# Values estimated by a neural network for real and hypothetical materials (not calculations)

| formula | symmetry | theory | highest LO phonon frequency at Γ [1/cm] |
|---|---|---|---|
| As4 Be1 Cd1 Ge2 | I4̄, tetragonal | ML-r²SCAN | 481 |
| Al1 O10 Sc3 Sr4 | P6₃/mmc, hexagonal | ML-r²SCAN | 894 |
| Cs2 Mn3 Se4 | Ibam, orthorhombic | ML-r²SCAN+rVV10 | 255 |
| Au2 S3 | Fdd2, orthorhombic | ML-r²SCAN | 410 |
| Ga1 Rb3 Se3 | P2₁/c, monoclinic | ML-r²SCAN+rVV10 | 274 |
| TlCu(CO₄)(OH) | P2₁/m, monoclinic | ML-r²SCAN+rVV10 | 3778 |
| Ca3 O30 Ta4 Ti4 Tl6 | Pba2, orthorhombic | ML-r²SCAN | 870 |
| Fe1 H1 O5 Rb1 S1 | P2₁/m, monoclinic | ML-r²SCAN+rVV10 | 3619 |
| Cd4BeTe5 | R3m | ML-r²SCAN | 404 |
| Cd1 Mg1 S3 Sr1 | Cmcm, orthorhombic | ML-r²SCAN | 360 |
| Ga1 K3 Se3 | P2₁/c, monoclinic | ML-r²SCAN+rVV10 | 283 |
| S2 Te1 | C2, monoclinic | ML-r²SCAN | 397 |
| Cl5 Co1 K3 | I4/mcm, tetragonal | ML-r²SCAN+U+rVV10 | 342 |
| Li3Zn3InSe2O10 | Pmmm | ML-r²SCAN | 816 |
| C₁₀H₁₂O₁₄La₂ | P1̄, triclinic | ML-r²SCAN+rVV10 | 3575 |
| AlNbO4 | C2/m | ML-r²SCAN | 1041 |